Note: every value here is a machine-learned estimate of the named method's result; none was calculated or measured. Some random noise has been added.

In ML-estimated hybrid DFT (HSE06), the binding energy (positive if they attract) (between neutral defects) associated with the complex formed by an interstitial Mo atom and a Ca-for-Si substitution in 4H-SiC (P63mc) is about 3.7 eV.
Result for Be on the Ga site paired with an Au interstitial defect (Be_{Ga}–Auᵢ) in wurtzite GaN, ML-estimated hybrid DFT (HSE06) level, pair binding energy (isolated defects minus complex) for neutral pair from neutral constituents: 2.8 eV.
The ML-estimated hybrid DFT (HSE06) binding energy for the Fe adatom next to substitutional Sn on the W site in 1L tungsten diselenide (remark: all defects neutral) is about 2.87 eV.
The predicted binding energy (positive if they attract) (between neutral defects) for C_Zr-V_O in O4SiZr (I41/amd), using ML-estimated hybrid DFT (HSE06), is 1.1 eV.
At the ML-estimated hybrid DFT (HSE06) level, the binding energy (positive if they attract) (between neutral defects) for C on O's site next to Ti on Ga's site in β-Ga2O3 (C2/m) is about 0.7 eV.
System: interstitial Li next to interstitial Ru in anatase TiO2 (I41/amd); functional: ML-estimated hybrid DFT (HSE06); binding energy for neutral defects (> 0 is attractive): 1.0 eV.
For a complex of an O vacancy defect and Ni in an interstitial position in A-La2O3, the pair binding energy for neutral pair from neutral constituents (positive if bound) at the ML-estimated hybrid DFT (HSE06) level of theory is about 2.3 eV.
ML-estimated hybrid DFT (HSE06) predicts the defect-defect binding energy for an adsorbed Sc atom adjacent to a single Mo adatom in 1L tungsten diselenide (remark: all defects neutral) to be 3.2 eV.
Checked the ML-estimated hybrid DFT (HSE06) Eb (positive means attraction) for neutral pair from neutral constituents for a pair made of a Ta atom occupying a Si lattice site and interstitial Ru in zinc-blende SiC and got 0.5 eV.
If ML-estimated hybrid DFT (HSE06) is used for a complex of a Li dopant on a Ge site and a Cu interstitial defect in quartz-type germanium(IV) oxide, the resulting binding energy (positive if they attract) (between neutral defects) is about 6.1 eV.
ML-estimated hybrid DFT (HSE06) predicts the pairing energy (neutral defects, energy cost of separating the pair) for the complex formed by a vacant gallium site and substitutional vanadium on the gallium site in GaSb-I to be 0.5 eV.
In the ML-estimated hybrid DFT (HSE06) description of the In_La–Cr_i pair in hexagonal La2O3 (P-3m1), the pair binding energy for neutral pair from neutral constituents (energy released on pairing) is 2.30 eV.
If ML-estimated hybrid DFT (HSE06) is used for the Cr-N pair (CrGa–NP) in zinc-blende GaP, the resulting binding energy (positive if they attract) (between neutral defects) is 0.3 eV.
For the defect-defect binding energy of the Br-on-S substitution adjacent to the Ta-on-W substitution in 1L tungsten disulfide (remark: all defects neutral), ML-estimated hybrid DFT (HSE06) yields 2.6 eV.
For the association energy (positive = bound) for neutral defects for an interstitial vanadium atom adjacent to Ru substituting for Al in alpha-alumina, the ML-estimated hybrid DFT (HSE06) value is 2.93 eV.
ML-estimated hybrid DFT (HSE06) | As on Ga's site next to Te on O's site in β-Ga2O3 (C2/m) | binding energy (positive if they attract) (between neutral defects) | -0.28 eV
